Machine-learning estimates, not calculations

surrogate hybrid DFT (HSE06) predicts that a defect pair of a palladium atom occupying a carbon lattice site and an aluminum atom occupying a silicon lattice site in 3C-SiC (remark: shallow levels aren't counted) has an acceptor level (−1/0) above E$_v$ of 1.85 eV. ML-predicted hybrid DFT (HSE06) gives a defect pair of a lithium atom occupying a gallium lattice site and a chlorine atom occupying an oxygen lattice site in beta-Ga$_2$O$_3$ (C2/m) (remark: shallow levels aren't counted) a donor level (0/+1) above E$_v$ of 1.15 eV. surrogate hybrid DFT (HSE06) predicts that Na on Hf's site next to Ti on Hf's site in monoclinic HfO2 (P21/c) (remark: shallow levels aren't counted) has a transition level (−3/−1) above E$_v$ of 1.69 eV. ML-hybrid DFT (HSE06) gives a defect pair of the sodium interstitial and a selenium atom occupying an oxygen lattice site in ZnO an E$_b$ (energy cost of separating the pair) for Fermi level at the conduction band minimum of 0.17 eV. ML-estimated hybrid DFT (HSE06) gives O on N's site next to interstitial Li in wurtzite AlN (P63mc) (remark: shallow levels aren't counted) a transition level (0/+2) above E$_v$ of 4.1 eV. ML-predicted hybrid DFT (HSE06) predicts that a defect pair of a silicon atom occupying a hafnium lattice site and an iron atom occupying a hafnium lattice site in monoclinic ordered Hf$_{0.5}$Zr$_{0.5}$O$_2$ (Pc) (modeled as an ordered alloy) has an E$_b$ (energy cost of separating the pair) for Fe$_{\mathrm{Hf}}^{0}$ + Si$_{\mathrm{Hf}}^{0}$ -> (Fe$_{\mathrm{Hf}}$-Si$_{\mathrm{Hf}}$)$^{0}$ of 0.41 eV. surrogate hybrid DFT (HSE06) predicts that a defect pair of the lithium interstitial and an yttrium atom occupying a lanthanum lattice site in hexagonal La$_2$O$_3$ has an E$_b$ (energy cost of separating the pair) for Y$_{\mathrm{La}}^{0}$ + Li$_{\mathrm{i}}^{-1}$ -> (Y$_{\mathrm{La}}$-Li$_{\mathrm{i}}$)$^{-1}$ of 0.22 eV. ML-hybrid DFT (HSE06) predicts that a defect pair of a magnesium atom occupying a scandium lattice site and a beryllium atom occupying a scandium lattice site in C-type Sc$_2$O$_3$ has an E$_b$ (energy cost of separating the pair) for Be$_{\mathrm{Sc}}^{-1}$ + Mg$_{\mathrm{Sc}}^{-1}$ -> (Be$_{\mathrm{Sc}}$-Mg$_{\mathrm{Sc}}$)$^{-2}$ of -0.1 eV. ML-estimated hybrid DFT (HSE06) gives a defect pair of the carbon interstitial and an antimony atom occupying a tin lattice site in alpha-SnO (remark: shallow levels aren't counted) a transition level (+1/+3) above E$_v$ of 0.15 eV. estimated hybrid DFT (HSE06) predicts that a defect pair of a rhenium atom occupying a zinc lattice site and a beryllium atom occupying an indium lattice site in monoclinic InGaZnO$_4$ (P2/m) (modeled as an ordered alloy) (remark: shallow levels aren't counted) has a double donor level (+1/+2) above E$_v$ of 2.03 eV. estimated DFT (r2SCAN) gives interstitial manganese diffusion in rutile GeO$_2$ (P4$_2$/mnm) (+1 charge state) a migration barrier of 0.53 eV. estimated hybrid DFT (HSE06) gives a defect pair of a potassium atom occupying a germanium lattice site and an arsenic atom occupying a germanium lattice site in zinc-blende Si$_{0.5}$Ge$_{0.5}$ (modeled as an ordered alloy) an E$_b$ (energy cost of separating the pair) for Fermi level at the valence band maximum of 0.22 eV. surrogate hybrid DFT (HSE06) gives Bi on Ge's site next to Li on Ge's site in diamond-cubic Ge (Fd-3m) an E$_b$ (energy cost of separating the pair) for Bi$_{\mathrm{Ge}}^{+1}$ + Li$_{\mathrm{Ge}}^{-3}$ -> (Bi$_{\mathrm{Ge}}$-Li$_{\mathrm{Ge}}$)$^{-2}$ of 1.2 eV. surrogate hybrid DFT (HSE06) gives Na on Si's site next to a vacancy of O in α-quartz SiO2 (P3221) (remark: shallow levels aren't counted) a double acceptor level (−2/−1) above E$_v$ of 5.07 eV. ML-estimated hybrid DFT (HSE06) gives a defect pair of the fluorine interstitial and a hafnium atom occupying a gallium lattice site in GaN (remark: shallow levels aren't counted) a double donor level (+1/+2) above E$_v$ of 0.21 eV. ML-hybrid DFT (HSE06) gives a defect pair of the beryllium interstitial and a magnesium vacancy in MgO an E$_b$ (energy cost of separating the pair) for neutral pair from neutral constituents of 12.68 eV. surrogate hybrid DFT (HSE06) gives Cd on In's site next to K on In's site in zinc-blende InP (F-43m) an E$_b$ (energy cost of separating the pair) for Cd$_{\mathrm{In}}^{-1}$ + K$_{\mathrm{In}}^{+2}$ -> (Cd$_{\mathrm{In}}$-K$_{\mathrm{In}}$)$^{+1}$ of 0.71 eV. surrogate hybrid DFT (HSE06) predicts that a defect pair of the lithium interstitial and a magnesium atom occupying a zirconium lattice site in monoclinic ZrO$_2$ (P2$_1$/c) has an E$_b$ (energy cost of separating the pair) for Fermi level in the middle of the gap of 1.08 eV. surrogate hybrid DFT (HSE06) gives Nb on Si's site next to Pt on Si's site in diamond cubic Si (Fd-3m) (remark: shallow levels aren't counted) a donor level (0/+1) above E$_v$ of 0.52 eV. estimated hybrid DFT (HSE06) gives a defect pair of the copper interstitial and a calcium atom occupying a titanium lattice site in tetragonal SrTiO$_3$ (I4/mcm) an E$_b$ (energy cost of separating the pair) for Ca$_{\mathrm{Ti}}^{0}$ + Cu$_{\mathrm{i}}^{+2}$ -> (Ca$_{\mathrm{Ti}}$-Cu$_{\mathrm{i}}$)$^{+2}$ of 0.17 eV. ML-predicted hybrid DFT (HSE06) gives a defect pair of a zirconium atom occupying an aluminum lattice site and a silicon atom occupying an aluminum lattice site in theta-Al$_2$O$_3$ (C2/m) an E$_b$ (energy cost of separating the pair) for neutral pair from neutral constituents of 1.35 eV. ML-hybrid DFT (HSE06) gives a defect pair of a sodium atom occupying a gallium lattice site and a hafnium atom occupying a gallium lattice site in GaAs (remark: shallow levels aren't counted) an acceptor level (−1/0) above E$_v$ of 0.07 eV. estimated DFT (r2SCAN) predicts that nitrogen-vacancy-assisted migration of nitrogen-site titanium in WC-type TaN (P$\bar{6}$m2) has a migration barrier of 4.69 eV. ML-hybrid DFT (HSE06) gives a defect pair of a lithium atom occupying a tungsten lattice site and a fluorine atom occupying a selenium lattice site in 2H-WSe$_2$ an E$_b$ (energy cost of separating the pair) for F$_{\mathrm{Se}}^{0}$ + Li$_{\mathrm{W}}^{-2}$ -> (F$_{\mathrm{Se}}$-Li$_{\mathrm{W}}$)$^{-2}$ of 2.45 eV.